These calculated values have been blurred a little, so none is exact

With approximate HSE, we obtain for Mg hopping between interstitial positions in zincblende boron arsenide (q=+2) an E<sub>mig</sub> for 3D diffusion of 2.16 eV.
Calculations on a substitutional Zn impurity at the Ga site neighboring a vacant P site in gallium phosphide with approximate HSE yield a trap level E<sub>t</sub> − E<sub>v</sub> (0/-) of 1.6 eV.
Calculations on Sb hopping between interstitial positions in magnesium oxide (q=-1) with approximate r²SCAN yield an E<sub>mig</sub> for 3D diffusion of 0.92 eV.
With approximate HSE, we obtain for a substitutional W impurity at the Hf site neighboring a H interstitial defect in monoclinic ordered Hf<sub>0.5</sub>Zr<sub>0.5</sub>O<sub>2</sub> (Pc) (ordered alloy structure) a trap depth E<sub>c</sub> − E<sub>t</sub> (0/-) of 1.21 eV.
Calculations on a substitutional Al impurity at the Si site neighboring a substitutional As impurity at the Si site in 4H-silicon carbide with approximate HSE yield a complex binding energy for neutral defects (energy released on pairing) of 3.1 eV.
Calculations on Al on Zn's site next to Li on Zn's site in zinc-blende ZnSe (F-43m) with approximate HSE yield a complex binding energy for neutral defects (energy released on pairing) of 2.66 eV.
Calculations on Zr on Al's site next to Zr on Al's site in α-Al2O3 (R-3c) with approximate HSE yield a complex binding energy for (Zr<sub>Al</sub>–Zr<sub>Al</sub>)<sup>•</sup> from Zr<sub>Al</sub><sup>×</sup> + Zr<sub>Al</sub><sup>•</sup> (energy released on pairing) of 1.34 eV.
Calculations on C on N's site next to Sc on Ga's site in wurtzite GaN (P63mc) with approximate HSE yield a trap level E<sub>t</sub> − E<sub>v</sub> (3+/0) of 0.43 eV.
With approximate HSE, we obtain for a vacant Mo site in molybdenite (molybdenum disulfide) (P6<sub>3</sub>/mmc) a trap level E<sub>t</sub> − E<sub>v</sub> (-/2-) of 0.84 eV.
With approximate HSE, we obtain for Be on Ga's site next to Zn on Ga's site in β-Ga2O3 (C2/m) (remark: the host may rearrange around Be_Ga–Zn_Ga(+1)) a trap level E<sub>t</sub> − E<sub>v</sub> (+/0) of 0.57 eV.
Calculations on a substitutional Al impurity at the Hf site neighboring a H interstitial defect in monoclinic hafnium oxide with approximate HSE yield a trap depth E<sub>c</sub> − E<sub>t</sub> (+/0) of 4.87 eV.
With approximate HSE, we obtain for a substitutional Sr impurity at the La site neighboring a H interstitial defect in rhombohedral lanthanum aluminate a trap depth E<sub>c</sub> − E<sub>t</sub> (+/0) of 4.98 eV.
Calculations on a substitutional F impurity at the O site neighboring a substitutional Sc impurity at the Ti site in tetragonal strontium titanate (I4/mcm) with approximate HSE (remark: sensitive to the host's soft mode; the perfect host can distort, which the reference lacks) yield a complex binding energy for neutral defects (energy released on pairing) of 2.51 eV.
With approximate HSE, we obtain for Si migration by the vacancy mechanism in ZnO (P63mc) (wurtzite, on Zn's site, paired with a vacancy of Zn, charge 0) a 2D migration barrier in the (0 0 1) plane of 2.85 eV.
With approximate HSE, we obtain for a substitutional B impurity at the Ge site neighboring a vacant Si site in zincblende Si<sub>0.5</sub>Ge<sub>0.5</sub> (ordered alloy structure) a complex binding energy for (B<sub>Ge</sub>–Va<sub>Si</sub>)<sup>•</sup> from B<sub>Ge</sub>′ + Va<sub>Si</sub><sup>•</sup> + h⁺ (energy released on pairing) of -0.17 eV.
With approximate r²SCAN, we obtain for Ge hopping between interstitial positions in ordered crystalline IGZO (q=+2) a migration energy barrier along the [0 1 0] direction of 1.27 eV.